Surrogate-model predictions

trigonal HfTe2(0001) grown on MAX-phase Ti2GaN(0001)
functional: surrogate r²SCAN+rVV10
W_sep: 1.75 J/m2

Ce(001) on Ti-terminated Ti2SC(0001)
functional: surrogate r²SCAN+rVV10
remark: this method has passed no lab check, and failed one on pairs that react
W_sep: 2.81 J/m2